Q: What does ML-r2SCAN and r2SCAN+rVV10 give for Ca₂MgSeS₂ [No. 156]?
A: The high-frequency dielectric constant ε_∞ is 4.92.

Task: estimate the ML-r2SCAN+U and HSE06 result for BaLaCrO₄ [No. 107].
Answer: high-frequency dielectric constant ε_∞ 4.51

Q: What does ML-DFT-r2SCAN give for BaZrTe₅Se₉S [No. 62]?
A: The electronic contribution to the dielectric constant from r2SCAN is 11.5.

Q: What does ML-DFT-r2SCAN give for CdGeP2 [I-42d]?
A: The high-frequency dielectric constant ε_∞ is 10.8.

Q: What does ML-DFT-r2SCAN give for CrO₂ [No. 220]?
A: The high-frequency dielectric constant ε_∞ is 7.74.

Task: estimate the ML-DFT-r2SCAN result for Ca₂Si₂SnO₈ [No. 148].
Answer: electronic contribution to the dielectric constant from r2SCAN 3.00

Q: What does ML-DFT-HSE06 give for ZnGeS2 [I-42d]?
A: The high-frequency dielectric constant ε_∞ is 7.20.

Task: estimate the ML-r2SCAN and HSE06 result for C₃H₄ON₂S [No. 2].
Answer: high-frequency dielectric constant ε_∞ 3.06